# Approximate values from a learned model for known or invented materials (not simulated directly)

Formula, Symmetry, Case, Functional, Remark, Result
"rhombohedral Al2O3 (0001) with a cubic AlP (111)B overlayer, fit 2", -, -, ML-r2SCAN+rVV10 with HSE06 band edges, -, hole barrier from AlP into Al2O3 2.40 eV
BaSO4 (100) (baryte type) covered by Sb (0001), -, -, ML-r2SCAN+rVV10 with HSE06 band edges, -, electron injection barrier 3.53 eV
film of NbCr2 on InGaAs2 (001), -, -, ML-r2SCAN, -, specific interfacial energy 0.56 J/m^2
Rh4Si5, P21/m, -, ML-r2SCAN, -, B_0 194 GPa
Ag2SiTeS2, Imm2, -, ML-r2SCAN and r2SCAN+rVV10, -, static dielectric constant 10.3
RbBaPO4, Pnma, (201) surface, ML-r2SCAN, -, IP 4.95 eV
a-Ge62Te18Se11S9, -, -, ML-r2SCAN+rVV10, a learned potential made the glass, formation energy per atom (E_form) 0.04 eV per atom
Rb4CdI6, P4/mnc, -, ML-r2SCAN+rVV10, -, average electron effective mass 0.47 m_e
AuLi3Ba2S6, Cc, -, "ML-HSE06, on the structure from r2SCAN+rVV10", -, electronic contribution to the relative permittivity at the HSE06 level 5.00
HfO2 (110) (Pca21) with a rhombohedral TlBiS2 (0001) overlayer, -, -, ML-r2SCAN+rVV10 with HSE06 band edges, -, hole barrier from TlBiS2 into HfO2 2.67 eV
SnCuLaS3, Pnma, La vacancy, ML-r2SCAN+rVV10 with HSE06 band edges, further charges may be stable, (-/0) level relative to the valence band maximum 0.10 eV
SrMoO4 (001) (scheelite type) covered by W (110), -, -, ML-r2SCAN+rVV10 with HSE06 band edges, -, electron injection barrier 0.84 eV
CrIn3S6, R3, -, ML-r2SCAN, -, B_0 85 GPa
URb2F6, Immm, -, ML-r2SCAN+U, -, hole eff. mass 37 m_e
Mo3Ag2HfO12, C2/c, -, ML-r2SCANh, -, clamped-ion dielectric permittivity ε(∞) 4.59
amorphous Al44Cr23Mg17Nb16 oxide, -, -, ML-r2SCAN, a learned potential made the glass, total dielectric constant (electronic + ionic) 12.5
Ba in Ag at 550 K, -, -, ML-r2SCAN, -, grain boundary segregation free energy -1.38 eV
LaGa0.75Sc0.25O3/La0.5Bi0.5Al0.25Sc0.75O3 on K0.5Ag0.5TaO3(001), -, -, an ML model of a dielectric-dependent hybrid + SOC, this method failed a lab check, electron barrier from LaGa0.75Sc0.25O3 into La0.5Bi0.5Al0.25Sc0.75O3 -1.72 eV
RuO2 (100) (rutile type) covered by NiAl (110), -, -, ML-r2SCAN+rVV10, this method failed a lab check, work of interfacial separation per unit area 2.95 J/m^2
a-Te48Si37Ge15, -, -, ML-r2SCAN+rVV10, a learned potential made the glass, ρ 4.36 g cm⁻³
RbCu9Sn4, R-3m, -, ML-r2SCAN+rVV10, -, B_0 77 GPa
La6CsBr5Cl9(2-1-11), P31m, -, ML-r2SCAN+D4, -, work function Φ 2.95 eV
"a-B2O3-Ta2O5 (35 mol% Ta2O5, balance B2O3)", -, -, ML-r2SCAN with HSE06's shift, a learned potential made the glass; this method failed a lab check, predicted Tauc-plot optical bandgap 5.09 eV
ZnS0.6875Te0.3125/ZnS0.5Se0.5 on InP(001), -, -, ML-HSE06 + SOC, this method failed a lab check, electron barrier from ZnS0.6875Te0.3125 into ZnS0.5Se0.5 -0.01 eV